Estimates for ideal, clean interfaces

TaIrTe<sub>4</sub> (001) [Pmn2<sub>1</sub>]/BiI<sub>3</sub> (0001) [R-3] junction
functional: surrogate r²SCAN+rVV10
remark: this method failed a lab check: work of separation
work of separation per unit area: 0.23 J m⁻²

SnS<sub>2</sub> (0001) [P-3m1]/BaSb<sub>2</sub>O<sub>6</sub> (11-20) [P-31m] junction
functional: surrogate r²SCAN+rVV10
work of separation per unit area: 0.23 J m⁻²

P4/mmm NbRu(111) on P63mc MoN(10-11)
functional: surrogate r²SCAN+rVV10
work of separation per unit area: 4.01 J m⁻²

Pt<sub>3</sub>Sn (111) bonded to rhombohedral MoB2-structured MoB<sub>2</sub> (10−14)
functional: surrogate r²SCAN+rVV10
remark: this method has passed no lab check, and failed one on pairs that react
interface separation energy: 3.45 J m⁻²

PrMg<sub>2</sub> (111) [Fd-3m]/Cr<sub>2</sub>AlC (0001) [P6<sub>3</sub>/mmc] junction
functional: surrogate r²SCAN+rVV10
work of separation per unit area: 3.2 J m⁻²

P63/mmc Tm(10-11) on I4/mmm Gd2BiO2(101)
functional: surrogate r²SCAN+rVV10
work of separation per unit area: 2.48 J m⁻²

LiTl (110) [Pm-3m]/NbAu<sub>2</sub> (10-10) [P6/mmm] junction
functional: surrogate r²SCAN+rVV10
work of separation per unit area: 2.64 J m⁻²

Cmcm InPO4(011) on F-43m AlP(100)
functional: surrogate r²SCAN+rVV10
work of separation per unit area: 2.2 J m⁻²

Sm<sub>2</sub>O<sub>2</sub>Te (103) [I4/mmm]/PbSe (110) [Fm-3m] junction
functional: surrogate r²SCAN+rVV10
work of separation per unit area: 0.59 J m⁻²

Se (10-10) [P3<sub>1</sub>21]/YTaO<sub>4</sub> (001) [P2/c] junction
functional: surrogate r²SCAN+rVV10
work of separation per unit area: 0.38 J m⁻²

R-3m RbTmO2(0001) on Fm-3m Mg2Si(111)
functional: surrogate r²SCAN+rVV10
work of separation per unit area: 0.26 J m⁻²

Ir<sub>3</sub>Ge<sub>7</sub> (100) [Im-3m]/ScPdSb (100) [F-43m] junction
functional: surrogate r²SCAN+rVV10
remark: this method failed a lab check: work of separation
work of separation per unit area: 2.1 J m⁻²

Pm-3m TbHg(100) on Pnma SrNbO3(010)
functional: surrogate r²SCAN+rVV10
work of separation per unit area: 2.49 J m⁻²

Cs (111) [Im-3m]/NbN (10-10) [P-6m2] junction
functional: surrogate r²SCAN+rVV10
work of separation per unit area: 1.02 J m⁻²

Be (10-11) [P6<sub>3</sub>/mmc]/Ba<sub>2</sub>NF (01-12) [R-3m] junction
functional: surrogate r²SCAN+rVV10
remark: this method failed a lab check: work of separation
work of separation per unit area: 0.72 J m⁻²

Al (100) [Fm-3m]/ZrSiSe (001) [P4/nmm] junction
functional: surrogate r²SCAN+rVV10
work of separation per unit area: 0.54 J m⁻²